Surrogate-model predictions

surrogate r²SCAN+rVV10 run on cubic TiC (100)/hexagonal MoC (10-10) interface finished: ideal work of separation (W_sep) = 3.42 J/m2
surrogate r²SCAN+rVV10 run on I4/mmm Ba3In2O6(001) on P3121 Se(10-10) finished: ideal work of separation (W_sep) = 0.47 J/m2
surrogate r²SCAN+rVV10 run on fluorite-type NiSi2 (111)/hexagonal Hf (10-11) interface finished: ideal work of separation (W_sep) = 3.78 J/m2
surrogate r²SCAN+rVV10 run on cubic ZnSe (110)/rhombohedral ZrCl2 (0001) interface finished: ideal work of separation (W_sep) = 0.19 J/m2
surrogate r²SCAN+rVV10 run on hexagonal Nd (0001)/hexagonal MgB2 (10-10) interface finished: ideal work of separation (W_sep) = 3.57 J/m2
surrogate r²SCAN+rVV10 run on MAX-phase V2GaC (0001)/orthorhombic CuSbS2 (001) interface (remark: this method failed a lab check: work of separation) finished: ideal work of separation (W_sep) = 3.26 J/m2
surrogate r²SCAN+rVV10 run on fcc Co (111)/orthorhombic TiSi (001) interface finished: ideal work of separation (W_sep) = 3.66 J/m2
surrogate r²SCAN+rVV10 run on Cmcm SrSn(010) on P63/mmc MnTe(10-12) (remark: this method failed a lab check: work of separation) finished: ideal work of separation (W_sep) = 0.77 J/m2
surrogate r²SCAN+rVV10 run on cubic ZrN (100)/tetragonal TaTe4 (100) interface finished: ideal work of separation (W_sep) = 1.1 J/m2
surrogate r²SCAN+rVV10 run on cubic YZn (111)/hcp Er (10-10) interface finished: ideal work of separation (W_sep) = 2.45 J/m2
surrogate r²SCAN+rVV10 run on tetragonal ZrH2 (101)/orthorhombic V3B4 (001) interface finished: ideal work of separation (W_sep) = 3.73 J/m2
surrogate r²SCAN+rVV10 run on NiAl (110)/NbC (110) (remark: this method has passed no lab check, and failed one on pairs that react) finished: separation work = 3.33 J/m2
surrogate r²SCAN+rVV10 run on cubic YbHg (100)/orthorhombic HfSi2 (010) interface finished: ideal work of separation (W_sep) = 3.02 J/m2
surrogate r²SCAN+rVV10 run on P4/mmm MnIr(110) on P-3m1 SnS2(0001) (remark: this method failed a lab check: work of separation) finished: ideal work of separation (W_sep) = 2.47 J/m2
surrogate r²SCAN+rVV10 run on Ba (110)/Ti-terminated Ti2AlN (0001) (remark: this method has passed no lab check, and failed one on pairs that react) finished: separation work = 2.02 J/m2
surrogate r²SCAN+rVV10 run on F-43m ZrCoBi(100) on I4/mmm Ba3In2O6(001) finished: ideal work of separation (W_sep) = 1.52 J/m2
surrogate r²SCAN+rVV10 run on Pt3Sn (111)/Ti2N (101) (remark: this method has passed no lab check, and failed one on pairs that react) finished: separation work = 3.69 J/m2
surrogate r²SCAN+rVV10 run on orthorhombic BeSiN2 (100)/hexagonal SrIn2P2 (0001) interface finished: ideal work of separation (W_sep) = 1.97 J/m2
surrogate r²SCAN+rVV10 run on I4/mmm Cs2HgO2(101) on Pnma SnSe(100) finished: ideal work of separation (W_sep) = 0.23 J/m2
surrogate r²SCAN+rVV10 run on cubic NbC (100)/antiperovskite Ti3AlC (100) interface finished: ideal work of separation (W_sep) = 2.83 J/m2
surrogate r²SCAN+rVV10 run on tetragonal AgAlSe2 (110)/hexagonal Nd2O3 (0001) interface finished: ideal work of separation (W_sep) = 0.82 J/m2
surrogate r²SCAN+rVV10 run on antifluorite Ir2P (111)/hexagonal Nb3Se4 (10-10) interface finished: ideal work of separation (W_sep) = 1.98 J/m2
surrogate r²SCAN+rVV10 run on cubic Co2MnSi (110)/rhombohedral TiNb3O6 (10-11) interface (remark: this method failed a lab check: work of separation) finished: ideal work of separation (W_sep) = 1.41 J/m2
surrogate r²SCAN+rVV10 run on fcc Cu (111)/cubic ScPt3 (110) interface finished: ideal work of separation (W_sep) = 3.72 J/m2
surrogate r²SCAN+rVV10 run on half-Heusler LiZnP (110)/trirutile Bi2MgO6 (110) interface finished: ideal work of separation (W_sep) = 3.38 J/m2
surrogate r²SCAN+rVV10 run on 6H SiC (10-10)/cubic LiI (100) interface finished: ideal work of separation (W_sep) = 0.71 J/m2
surrogate r²SCAN+rVV10 run on hexagonal YCu5 (0001)/face-centered cubic Ni (100) interface finished: ideal work of separation (W_sep) = 4.25 J/m2
surrogate r²SCAN+rVV10 run on I4/mmm ZrAl3(001) on Fm-3m Al(111) finished: ideal work of separation (W_sep) = 2.22 J/m2
surrogate r²SCAN+rVV10 run on tetragonal SrNb4O6 (001)/cubic SrMg (111) interface finished: ideal work of separation (W_sep) = 1.83 J/m2
surrogate r²SCAN+rVV10 run on Fm-3m ScB12(111) on P4/mmm CuAu(110) finished: ideal work of separation (W_sep) = 3.38 J/m2
surrogate r²SCAN+rVV10 run on monoclinic ZrTe3 (10-1)/B2 YAg (100) interface finished: ideal work of separation (W_sep) = 2.83 J/m2
surrogate r²SCAN+rVV10 run on P63/mmc AuSn(10-10) on I4/m Ti5Se4(110) finished: ideal work of separation (W_sep) = 0.94 J/m2